Surrogate-model predictions

Formula; Theory; Remark; Work per unit area to separate the interface into two free surfaces [J/m^2]
cubic RuAl (100) on top of cubic ScN (100); ML-r2SCAN+rVV10; this method failed a lab check: work of separation; 2.82
tetragonal Sn (110) on top of tetragonal ScVO4 (100); ML-r2SCAN+rVV10; this method failed a lab check: work of separation; 0.52
monoclinic ZrTe3 (001) on top of tetragonal SnO2 (100); ML-r2SCAN+rVV10; this method failed a lab check: work of separation; 0.36
rhombohedral Sb (0001) on top of cubic ZnS (111)A; ML-r2SCAN+rVV10; this method failed a lab check: work of separation; 0.35